Predictions of a model fitted to DFT for real and hypothetical materials (not simulated directly):

ML-r2SCAN run on BiVO4 [I-42m] finished: electronic permittivity by r2SCAN = 5.55